Formula  Space group  Method  Estimated electronic band gap [eV]
scandium osmium telluride (Sc3Os2Te3)  P2_1/m  ML-r²SCAN  0.00
K2ZrCl3F3  P-3  ML-r²SCAN  4.94